Properties predicted by machine learning for possibly hypothetical materials

ML-r²SCAN+rVV10 gives a film of Cu (100) [Fm-3m] on InSe (0001) [R3m] (remark: this method failed a lab check) a work per unit area to separate the interface into two free surfaces of 0.8 J/m2.

ML-r²SCAN+rVV10 gives Im-3m Ta(110) on R-3m GeSb2Te4(0001) (remark: this method failed a lab check) a work per unit area to separate the interface into two free surfaces of 2.2 J/m2.